Estimates, from a fitted model

For each compound: ML-estimated tensile modulus [GPa]; ML-estimated average atomic volume [Å³]; ML-estimated polycrystalline bulk modulus [GPa]
IrMnNi: 271 13.0 192
Ni₃.₀₄Al₀.₈₃₆Ge₀.₀₄₄Ta₀.₀₈: 218 11.5 183
Y2In5Rh3: 113 20 105
AsFeTi: 207 13.9 152
Pd0.2W0.8C: 423 10.5 352
Co₁₆Mn₆Sb₇: 161 13.8 138
Al₄LaNi: 134 18.6 86
Ag₂O₀.₈₁Se₀.₁₉: 40.8 16.5 77
Zr₀.₆Ti₀.₄B₂ [P6/mmm]: 541 9.5 238
Gd₀.₂Dy₀.₈: 59 32 40.1
Ho₃S₇Ta: 101 21 78
Hf₀.₁₉B₂Mo₀.₈₁: 484 8.9 274
TiC0.14As0.1925N0.5775: 335 11.3 217
Lu₂O₂₁Sc₂Si₆Yb₂ [C2/m]: 202 12.3 162
Cd9Nb6Te14: 56 27 40.8
Al₃Mg₃N₅: 246 11.0 154
LaAl0.3Ni4.7: 160 14.5 137
Zn₀.₅₆₈₄Cu₀.₀₁₁₆Ni₀.₄₄Pt₀.₉₈: 192 13.7 209
ordered Mg₀.₅Cd₀.₅Ni₂: 151 13.4 135
Zr0.87Nd0.13O1.926: 212 12.2 172
O₂₇Pr₆W₂Zr₆: 173 13.3 151
CoIr₆: 485 13.8 329
Al₂Fe₃Ge₃: 192 13.8 130
BrN₃Na₁₀: 37.4 22 27.9